These calculated values have been blurred a little, so none is exact

{"formula": "α-Al2O3", "case": "Ti on Al's site next to Zn on Al's site", "xc": "approximate HSE06", "complex binding energy for total charge -1 [eV]": 0.48}
{"formula": "4H-SiC", "case": "nearest-neighbor pair of substitutional B on the Si sublattice and an Al atom occupying a Si site", "xc": "approximate HSE06", "pair binding energy for a Fermi level at the conduction band's bottom [eV]": -0.52}
{"formula": "wurtzite AlN", "sg": "P63mc", "case": "complex of a single Li atom replacing Al and the Mg-on-Al substitution at nearest-neighbour separation", "xc": "approximate HSE06", "binding energy (positive if they attract) (Li_Al(0) + Mg_Al(0) → Li_Al–Mg_Al(0)) [eV]": 0.23}
{"formula": "monoclinic HfO2", "sg": "P21/c", "case": "F on O's site next to a vacancy of Hf", "xc": "approximate HSE06", "remark": "v_Hf(-4) may not be converged", "pair binding energy (F_O(+1) + v_Hf(-4) → F_O–v_Hf(-3)) [eV]": 2}